Learned estimates of DFT results for materials that may not exist:

We ran ML-r²SCAN with HSE06's shift on Al–La–O–N glass (33.5 at.% Al, 12.4 at.% La, 24.9 at.% O and 29.2 at.% N) (remark: a learned potential made the glass; this method failed a lab check) and found that its estimated Tauc gap is 3.85 eV.
When B22.8Bi12.4Al4.8O60 glass is calculated with ML-r²SCAN with HSE06's shift (remark: a learned potential made the glass; this method failed a lab check), the estimated Tauc gap is 4.31 eV.
When Zr–Sr–Hf–Ti–O glass (11.1 at.% Zr, 10.7 at.% Sr, 10 at.% Hf, 5.2 at.% Ti and 63.1 at.% O) is calculated with ML-r²SCAN with HSE06's shift (remark: a learned potential made the glass; this method failed a lab check), the estimated Tauc gap is 4.70 eV.
We ran ML-r²SCAN with HSE06's shift on amorphous Sb44Te56 (remark: a learned potential made the glass; this method failed a lab check) and found that its estimated Tauc gap is 0.60 eV.
We ran ML-r²SCAN with HSE06's shift on Zn–W–Si–O glass (18.1 at.% Zn, 9.7 at.% W, 8.3 at.% Si and 63.9 at.% O) (remark: a learned potential made the glass; this method failed a lab check) and found that its estimated Tauc gap is 4.34 eV.
We ran ML-r²SCAN with HSE06's shift on Al–Lu–Hf–O glass (24.3 at.% Al, 11 at.% Lu, 3.9 at.% Hf and 60.8 at.% O) (remark: a learned potential made the glass; this method failed a lab check) and found that its estimated Tauc gap is 5.71 eV.
When Si–W–O–N glass (21.7 at.% Si, 11.2 at.% W, 46.9 at.% O and 20.1 at.% N) is calculated with ML-r²SCAN with HSE06's shift (remark: a learned potential made the glass; this method failed a lab check), the estimated Tauc gap is 3.62 eV.
We ran ML-r²SCAN with HSE06's shift on PTeS glass (atomic ratio P:Te:S = 6:87:7) (remark: a learned potential made the glass; this method failed a lab check) and found that its estimated Tauc gap is 0.48 eV.
When amorphous Ta61Ga39 oxide is calculated with ML-r²SCAN with HSE06's shift (remark: a learned potential made the glass; this method failed a lab check), the estimated Tauc gap is 4.85 eV.
We ran ML-r²SCAN with HSE06's shift on amorphous La62In21Ge13Si4 oxide (remark: a learned potential made the glass; this method failed a lab check) and found that its estimated Tauc gap is 4.40 eV.
When B–Si–O glass (21 at.% B, 15.8 at.% Si and 63.2 at.% O) is calculated with ML-r²SCAN with HSE06's shift (remark: a learned potential made the glass; this method failed a lab check), the estimated Tauc gap is 8.21 eV.
We ran ML-r²SCAN with HSE06's shift on GaGeS glass (atomic ratio Ga:Ge:S = 18:53:29) (remark: a learned potential made the glass; this method failed a lab check) and found that its estimated Tauc gap is 0.75 eV.
We ran ML-r²SCAN with HSE06's shift on AsSbS glass (atomic ratio As:Sb:S = 18:54:28) (remark: a learned potential made the glass; this method failed a lab check) and found that its estimated Tauc gap is 0.44 eV.
When Hf–Al–Ba–O glass (26.5 at.% Hf, 7.3 at.% Al, 1 at.% Ba and 65.1 at.% O) is calculated with ML-r²SCAN with HSE06's shift (remark: a learned potential made the glass; this method failed a lab check), the estimated Tauc gap is 5.58 eV.
When amorphous Mo46Hf27Al27 oxide is calculated with ML-r²SCAN with HSE06's shift (remark: a learned potential made the glass; this method failed a lab check), the estimated Tauc gap is 4.08 eV.
When Ge–Ta–O glass (20.1 at.% Ge, 11.3 at.% Ta and 68.6 at.% O) is calculated with ML-r²SCAN with HSE06's shift (remark: a learned potential made the glass; this method failed a lab check), the estimated Tauc gap is 5.03 eV.
When amorphous Zr61Hf27La12 oxide is calculated with ML-r²SCAN with HSE06's shift (remark: a learned potential made the glass; this method failed a lab check), the estimated Tauc gap is 5.19 eV.
When B–La–O–N glass (26.2 at.% B, 19 at.% La, 29.1 at.% O and 25.8 at.% N) is calculated with ML-r²SCAN with HSE06's shift (remark: a learned potential made the glass; this method failed a lab check), the estimated Tauc gap is 3.90 eV.
We ran ML-r²SCAN with HSE06's shift on amorphous Si80Al20 oxynitride with 19% N (remark: a learned potential made the glass; this method failed a lab check) and found that its estimated Tauc gap is 5.95 eV.
When Zr–Lu–Zn–O glass (18.7 at.% Zr, 16.1 at.% Lu, 1.8 at.% Zn and 63.4 at.% O) is calculated with ML-r²SCAN with HSE06's shift (remark: a learned potential made the glass; this method failed a lab check), the estimated Tauc gap is 5.17 eV.
When amorphous Si64Mg32Al4 oxide is calculated with ML-r²SCAN with HSE06's shift (remark: a learned potential made the glass; this method failed a lab check), the estimated Tauc gap is 6.22 eV.
When Si–Mg–B–O–N glass (21.4 at.% Si, 15.8 at.% Mg, 3.2 at.% B, 51.8 at.% O and 7.7 at.% N) is calculated with ML-r²SCAN with HSE06's shift (remark: a learned potential made the glass; this method failed a lab check), the estimated Tauc gap is 5.71 eV.
When In–Ca–W–O glass (21.1 at.% In, 20.2 at.% Ca, 1.7 at.% W and 57 at.% O) is calculated with ML-r²SCAN with HSE06's shift (remark: a learned potential made the glass; this method failed a lab check), the estimated Tauc gap is 3.12 eV.
We ran ML-r²SCAN with HSE06's shift on ZnSe glass (atomic ratio Zn:Se = 8:92) (remark: a learned potential made the glass; this method failed a lab check) and found that its estimated Tauc gap is 1.39 eV.
We ran ML-r²SCAN with HSE06's shift on Si–La–Al–O glass (23 at.% Si, 10.6 at.% La, 1.8 at.% Al and 64.6 at.% O) (remark: a learned potential made the glass; this method failed a lab check) and found that its estimated Tauc gap is 6.54 eV.
We ran ML-r²SCAN with HSE06's shift on Bi–O–N glass (43.3 at.% Bi, 40.3 at.% O and 16.4 at.% N) (remark: a learned potential made the glass; this method failed a lab check) and found that its estimated Tauc gap is 2.27 eV.
When amorphous Hf79Si15Cu6 oxynitride with 67% N is calculated with ML-r²SCAN with HSE06's shift (remark: a learned potential made the glass; this method failed a lab check), the estimated Tauc gap is 3.10 eV.
We ran ML-r²SCAN with HSE06's shift on amorphous Si80Co20 oxide (remark: a learned potential made the glass; this method failed a lab check) and found that its estimated Tauc gap is 4.93 eV.
When Al–Hf–Si–O glass (27.3 at.% Al, 6.1 at.% Hf, 4.5 at.% Si and 62.1 at.% O) is calculated with ML-r²SCAN with HSE06's shift (remark: a learned potential made the glass; this method failed a lab check), the estimated Tauc gap is 6.03 eV.
We ran ML-r²SCAN with HSE06's shift on Hf–Si–La–O glass (27.9 at.% Hf, 3.7 at.% Si, 2 at.% La and 66.3 at.% O) (remark: a learned potential made the glass; this method failed a lab check) and found that its estimated Tauc gap is 5.61 eV.
When amorphous Zr87Sr13 oxide is calculated with ML-r²SCAN with HSE06's shift (remark: a learned potential made the glass; this method failed a lab check), the estimated Tauc gap is 5.16 eV.
When Mg–Nb–Ge–Bi–O glass (23.1 at.% Mg, 7.3 at.% Nb, 6.1 at.% Ge, 4 at.% Bi and 59.5 at.% O) is calculated with ML-r²SCAN with HSE06's shift (remark: a learned potential made the glass; this method failed a lab check), the estimated Tauc gap is 4.34 eV.